ML-r2SCAN meta-GGA gives the (10-12) surface plane of hexagonal TlHf3N2 (space group No. 194) a surface energy of 1.64 J/m2.
ML-r2SCAN meta-GGA predicts that the (100) surface of Zn2RhS4 (space group C2/m) has a work function of 5.85 eV.
ML-r2SCAN with HSE06 band edges gives the aluminum vacancy in tetragonal ScAlTiO5 (space group No. 129) (remark: further charges may be stable) a transition level above valence band (0/-1) of 1.49 eV.
ML-r2SCAN meta-GGA gives tetragonal Ga2N (space group No. 122) an estimated band gap of 0.00 eV.